ML-r2SCAN gives the crystalline Mo3ScN4–a-SiO2 interface (remark: a learned potential made the glass; this method failed a lab check) a metal gate effective work function of 3.56 eV. ML-r²SCAN+rVV10 predicts that P4mm PbTiO3(100) on Imma Zn2SnO4(011) [spinel (111)], fit 2 (remark: this method failed a lab check) has a W_sep of 1.57 J/m².